A fitted model's guesses for real and hypothetical materials:

With ML-r2SCAN+rVV10 with HSE06 band edges, we obtain for Fm-3m NaF(100) on R-3m Bi2GeTe4(0001) a valence band offset ΔEv (positive if lower in Bi2GeTe4) of -3.47 eV.
Calculations on ZrSi2 on ZnO(10-10) with ML-r2SCAN meta-GGA yield a specific interface energy γi of -1.49 J/m².